Surrogate-model predictions

| Formula | System | Method | Result |
|---|---|---|---|
| wurtzite GaN | nearest-neighbor pair of P in place of one N atom and Ba at a Ga site | surrogate HSE06 | E_B (neutral) 0.2 eV |
| c-BN | nearest-neighbor pair of Ga replacing a B atom and a Ba_B substitution | ML-predicted HSE06 | pair binding energy for a Fermi level at the conduction band's bottom -0.17 eV |